Machine-learning estimates, not calculations

When the Pd_C substitutional defect and the Mn-on-C substitution on neighbouring sites in 4H-SiC is calculated with ML-HSE06, the binding energy (positive if they attract) (Mn_C(-1) + Pd_C(-1) → Mn_C–Pd_C(-2)) is 0.65 eV.

We ran ML-estimated HSE06 on substitutional Sc on the Hf sublattice next to substitutional Zn on the Hf sublattice in HfZrO4 (space group Pc) (an ordered alloy) (remark: shallow levels aren't counted) and found that its energy of the 0/-1 transition above the valence band top is 0.99 eV.

When one Re atom in place of a host Hf atom directly beside the Nb-on-Hf substitution in monoclinic HfO2 is calculated with surrogate HSE06, the binding energy of the neutral pair is 0.13 eV.

When F migration by the interstitial mechanism in NiSi2 (space group Fm-3m) (fluorite-type) is calculated with ML-estimated r2SCAN, the activation energy for migration is 0.71 eV.

We ran ML-predicted HSE06 on the Cl_i-F_i complex in Si-I and found that its fixed-charge binding energy (q = 0) is 1.34 eV.

We ran ML-HSE06 on the K_i defect next to one Si atom in place of a host Sn atom in rutile SnO2 (remark: shallow levels aren't counted) and found that its transition level for +2/+1 relative to the VBM is 0.22 eV.

We ran surrogate HSE06 on a nearest-neighbor pair of Se substituting for O and P substituting for O in bixbyite Y2O3 and found that its energy released by the reaction P_O(-1) + Se_O(0) → P_O–Se_O(-1) is 0.44 eV.

When O at an interstitial site directly beside the Ca-on-Zr substitution in monoclinic ZrO2 is calculated with ML-estimated HSE06 (remark: shallow levels aren't counted), the 0/-2 thermodynamic level (from VBM) is 1.7 eV.

When interstitial Cu and Ge occupying one Si site on neighbouring sites in alpha-quartz SiO2 (space group P3221) is calculated with surrogate HSE06, the energy lowering upon pairing, Ge_Si(0) + Cu_i(-1) → Ge_Si–Cu_i(-1) is 1.75 eV.

When the 0 state of C_i in zircon, ZrSiO4 is calculated with ML-estimated r2SCAN, the migration barrier is 1.71 eV.

When vacancy-mediated Li_La (V_La partner), q = -5 in hexagonal La2O3 is calculated with ML-estimated HSE06, the kinetic barrier to long-range diffusion is 1.09 eV.

We ran estimated HSE06 on C on S's site next to Sc on Zn's site in zinc-blende ZnS and found that its binding energy (positive if they attract) (C_S(0) + Sc_Zn(+1) → C_S–Sc_Zn(+1)) is 0.4 eV.

We ran surrogate r2SCAN on mobile interstitial Co with charge +2 in Ga2O3 (space group C2/m) (β-phase) and found that its activation energy for migration is 0.27 eV.

We ran surrogate HSE06 on an extra, interstitial lithium atom beside germanium replacing a gallium atom in wurtzite GaN and found that its binding energy with the Fermi level at mid-gap is -0.48 eV.

We ran surrogate HSE06 on the Mo_In-N_i complex in bixbyite In2O3 (space group Ia-3) and found that its complex binding energy for total charge +1 is 1.86 eV.

We ran ML-estimated r2SCAN on interstitial C [0] in GeO2 (α-quartz) and found that its migration barrier is 2.34 eV.